Rough figures, taken from calculations and perturbed at random

Q: What does approximate HSE06 give for C on the Ga site next to a C_N substitution in hexagonal GaN?
A: The binding energy for all-neutral constituents is 3.98 eV.

Task: estimate the approximate HSE06 result for sulfur substituting for carbon beside substitutional arsenic on the carbon sublattice in cubic diamond (C) (remark: As_C–S_C(+3) may not be converged).
Answer: location of ε(+3/+2) above the valence band edge 0.98 eV

Task: estimate the approximate HSE06 result for Ca in place of one Hf atom next to In at a Hf site in monoclinic HfO2.
Answer: complex binding energy with E_F at the conduction band's bottom -0.26 eV

Task: estimate the approximate HSE06 result for interstitial H diffusion in CaF2 (space group Fm-3m) (fluorite-type, charge +1).
Answer: rate-limiting migration barrier (in all three dimensions) 0.01 eV

Q: What does approximate HSE06 give for a complex of substitutional F on the O sublattice and P at a Si site in hafnon, HfSiO4 (remark: the host may rearrange around F_O(-1); some electrons of P_Si(-3) may be the host's own)?
A: The charge-conserving binding energy for F_O(-1) + P_Si(-3) → F_O–P_Si(-4) is 1.33 eV.

Q: What does approximate HSE06 give for carbon in place of one oxygen atom paired with gallium at a silicon site in α-quartz SiO2 (remark: C_O–Ga_Si can rearrange into a lower defect)?
A: The ε(-1/-2) above the valence band maximum is 6.41 eV.

Q: What does approximate HSE06 give for the Al_B-C_B pair in h-BN?
A: The transition level above valence band (0/-1) is 5.15 eV.

Q: What does approximate r2SCAN give for Re migration by the vacancy mechanism in TaC (space group Fm-3m) (rock-salt, on Ta's site, paired with a vacancy of Ta) (remark: The lowest form has the vacancy as far from the guest as the definition allows, so they may repel, and be kept together only by the definition)?
A: The diffusion barrier (in all three dimensions) is 4.44 eV.